{"formula": "Ge2As2Te5(0001)/La4O4Se3(110)", "xc": "ML-r2SCAN+rVV10 with HSE06 band edges", "valence band lineup (Ge2As2Te5 measured from La4O4Se3) [eV]": 0.4}
{"formula": "BeO2H2(011)/cubic ZnS(100)", "xc": "ML-r2SCAN+rVV10 with HSE06 band edges", "valence band lineup (BeO2H2 measured from ZnS) [eV]": -3.0}
{"formula": "Rb2P3(111)/CuInSe2(110)", "xc": "ML-r2SCAN+rVV10 with HSE06 band edges", "valence band lineup (Rb2P3 measured from CuInSe2) [eV]": 0.6}
{"formula": "PrOBr(001)/hexagonal CdS(10-10)", "xc": "ML-r2SCAN+rVV10 with HSE06 band edges", "remark": "4f levels left out", "valence band lineup (PrOBr measured from CdS) [eV]": -1.2}
{"formula": "ScF3(110)/HfO2(010) [Pbca]", "xc": "ML-r2SCAN+rVV10 with HSE06 band edges", "valence band lineup (ScF3 measured from HfO2) [eV]": -2.2}
{"formula": "P-421m BaTe3(001) on P4/nmm NdOBr(001)", "xc": "ML-r2SCAN+rVV10 with HSE06 band edges", "remark": "4f levels left out", "valence band lineup (BaTe3 measured from NdOBr) [eV]": 1.4}
{"formula": "MgB7(001)/BaMg2Sb2(0001)", "xc": "ML-r2SCAN+rVV10 with HSE06 band edges", "valence band lineup (MgB7 measured from BaMg2Sb2) [eV]": -0.5}
{"formula": "Ag2O(100)/Si(111)", "xc": "ML-r2SCAN+rVV10 with HSE06 band edges", "valence band lineup (Ag2O measured from Si) [eV]": -0.6}
{"formula": "BaZrO3(100)/AlF3(0001)", "xc": "ML-r2SCAN+rVV10 with HSE06 band edges", "valence band lineup (BaZrO3 measured from AlF3) [eV]": 5.7}
{"formula": "P63mc GaN(11-20) on P42/mmc PtS(101)", "xc": "ML-r2SCAN+rVV10 with HSE06 band edges", "valence band lineup (GaN measured from PtS) [eV]": -1.0}
{"formula": "P-4m2 AlInAs2(100) [zincblende (110)] on P63/mmc WSe2(0001)", "xc": "ML-r2SCAN+rVV10 with HSE06 band edges", "valence band lineup (AlInAs2 measured from WSe2) [eV]": -0.1}
{"formula": "AgCoO2(10-10)/SrS(100)", "xc": "ML-r2SCAN+rVV10 with HSE06 band edges", "valence band lineup (AgCoO2 measured from SrS) [eV]": -0.6}
{"formula": "GaAs(110)/Hf2N2S(0001), fit 2", "xc": "ML-r2SCAN+rVV10 with HSE06 band edges", "valence band lineup (GaAs measured from Hf2N2S) [eV]": 1.0}
{"formula": "K3OI(100)/CaCd2Sb2(0001)", "xc": "ML-r2SCAN+rVV10 with HSE06 band edges", "valence band lineup (K3OI measured from CaCd2Sb2) [eV]": -1.7}
{"formula": "rhombohedral Ga2O3(0001)/CaWO4(112)", "xc": "ML-r2SCAN+rVV10 with HSE06 band edges", "valence band lineup (Ga2O3 measured from CaWO4) [eV]": 0.9}
{"formula": "P63/mmc CuScO2(10-10) on F-43m ZnTe(110)", "xc": "ML-r2SCAN+rVV10 with HSE06 band edges", "valence band lineup (CuScO2 measured from ZnTe) [eV]": -1.0}
{"formula": "Sr2TiO4(110)/SrCu2O2(100)", "xc": "ML-r2SCAN+rVV10 with HSE06 band edges", "valence band lineup (Sr2TiO4 measured from SrCu2O2) [eV]": -1.5}
{"formula": "RbLaSe2(11-20)/AgInS2(101)", "xc": "ML-r2SCAN+rVV10 with HSE06 band edges", "valence band lineup (RbLaSe2 measured from AgInS2) [eV]": -0.2}
{"formula": "Ca4P2O(001)/HgCdTe2(001) [zincblende (100)]", "xc": "ML-r2SCAN+rVV10 with HSE06 band edges", "valence band lineup (Ca4P2O measured from HgCdTe2) [eV]": -0.1}
{"formula": "Ca3V2O8(201)/ScAl3N4(010) [wurtzite (11-20)]", "xc": "ML-r2SCAN+rVV10 with HSE06 band edges", "valence band lineup (Ca3V2O8 measured from ScAl3N4) [eV]": -1.8}
{"formula": "PbTe(110)/SrHBr(001)", "xc": "ML-r2SCAN+rVV10 with HSE06 band edges", "valence band lineup (PbTe measured from SrHBr) [eV]": 2.2}
{"formula": "Li2Se(110)/CaGeAs2(100) [I-42d]", "xc": "ML-r2SCAN+rVV10 with HSE06 band edges", "valence band lineup (Li2Se measured from CaGeAs2) [eV]": -1.8}
{"formula": "Rb2Se(110)/AgScO2(0001)", "xc": "ML-r2SCAN+rVV10 with HSE06 band edges", "valence band lineup (Rb2Se measured from AgScO2) [eV]": 0.5}
{"formula": "Fm-3m SrO(100) on P63/mmc LaSeF(10-10)", "xc": "ML-r2SCAN+rVV10 with HSE06 band edges", "valence band lineup (SrO measured from LaSeF) [eV]": -0.3}